Formula & Space group & Method & Phonon contribution to the Helmholtz free energy (T = 600 K) [meV per atom] \\
\hline
TiSbSe3 & Pnma & ML-r2SCAN+rVV10 & -188 \\
SrCo4CuAg3Pt3O20 & R3m & ML-r2SCAN+U & -43 \\
triclinic Nd$_{2}$SiO$_{4}$(CN$_{2}$) & P-1 & ML-r2SCAN & -20 \\
tetragonal FeVPO$_{6}$ & P4$_{2}$nm & ML-r2SCAN+U & 2 \\
Na2Ca2As3P3O18 & P-1 & ML-r2SCAN & -22 \\
monoclinic AgIn$_{3}$Se$_{5}$ & Cm & ML-r2SCAN+rVV10 & -215 \\
monoclinic GaCrO$_{4}$ & P2$_{1}$/c & ML-r2SCAN+U & -26 \\
trigonal Fr$_{2}$Sc$_{3}$Au$_{3}$Se$_{4}$ & P-31m & ML-r2SCAN+rVV10 & -235 \\
triclinic Ti$_{3}$Cr$_{3}$Si$_{2}$B$_{2}$O$_{22}$ & P-1 & ML-r2SCAN & -6 \\
In3AlP4 & P-1 & ML-r2SCAN & -121 \\
CeV3Co3Te13S & Pnma & ML-r2SCAN+rVV10 & -187 \\
tetragonal Ti$_{2}$AlCo$_{2}$Sn$_{12}$B & I4/mmm & ML-r2SCAN & -185 \\